Machine-learning estimates, not calculations

1. zinc-blende GaAs, B_Ga-Mo_Ga pair: ML-estimated HSE06 energy released by the reaction B_Ga(0) + Mo_Ga(0) → B_Ga–Mo_Ga(0) 0.07 eV
2. hexagonal GaN, Ag occupying one Ga site paired with Y on the Ga sublattice at nearest-neighbour distance: ML-estimated HSE06 binding energy of the neutral pair 0.11 eV
3. monoclinic HfO2 (P21/c), Se-on-O substitution and one Ta atom in place of a host Hf atom on neighbouring sites: surrogate HSE06 fixed-charge binding energy for Se_O(0) + Ta_Hf(-1) → Se_O–Ta_Hf(-1) 0.7 eV
4. θ-Al2O3, nearest-neighbor pair of Ga substituting for Al and C at an Al site: ML-predicted HSE06 binding energy associated with C_Al(-1) + Ga_Al(0) → C_Al–Ga_Al(-1) 0.11 eV
5. α-quartz SiO2, As on the O sublattice as a nearest neighbour of the Al-on-Si substitution: ML-predicted HSE06 complex binding energy, Al_Si(-1) + As_O(0) → Al_Si–As_O(-1) 0.22 eV
6. C (Fd-3m), complex of an extra, interstitial lithium atom and an extra, interstitial nitrogen atom: ML-predicted HSE06 binding energy for all-neutral constituents 4.91 eV
7. 4H-SiC, H_Si-Ni_C pair: ML-predicted HSE06 binding energy (positive if they attract) (H_Si(-2) + Ni_C(0) → H_Si–Ni_C(-2)) 3.31 eV
8. beta-Ga2O3, nearest-neighbor pair of selenium replacing an oxygen atom and molybdenum on the gallium site: ML-predicted HSE06 binding energy (Fermi level at mid-gap) 0.1 eV
9. bixbyite In2O3, Mo on In's site next to interstitial Cr: estimated HSE06 binding energy (positive if they attract) (Fermi level at mid-gap) -1.44 eV
10. zinc-blende indium monophosphide, defect pair of a vanadium interstitial defect and a substitutional boron impurity at the indium site: estimated hybrid DFT (HSE06) binding energy of the complex (Fermi level at the valence band maximum, > 0 is attractive) 0.6 eV
11. wurtzite AlN (P63mc), Ta on Al's site next to Zr on Al's site: surrogate HSE06 binding energy of the 0 complex 1.24 eV
12. monoclinic ZrO2 (P21/c), tin in place of one zirconium atom paired with substitutional tin on the zirconium sublattice: ML-HSE06 association energy for Sn_Zr(-2) + Sn_Zr(0) → Sn_Zr–Sn_Zr(-2) 0.2 eV
13. rutile GeO2, Ga substituting for O in the first coordination shell of Mg on the Ge sublattice: estimated HSE06 binding energy (positive if they attract) (Ga_O(+1) + Mg_Ge(-2) → Ga_O–Mg_Ge(-1)) 1.35 eV
14. diamond cubic Si, Zn substituting for Si and interstitial N side by side: ML-estimated HSE06 binding energy with pair and constituents neutral 1.73 eV
15. anatase TiO2 (I41/amd), nearest-neighbour configuration of a single Be interstitial and the Sn-on-Ti substitution: ML-predicted HSE06 neutral binding energy 0.01 eV
16. bulk hexagonal BN, first-neighbour pair formed by Fe at a site normally held by B and one Li atom in an interstitial position: ML-HSE06 reaction energy gain for Fe_B(0) + Li_i(+1) → Fe_B–Li_i(+1) 0.69 eV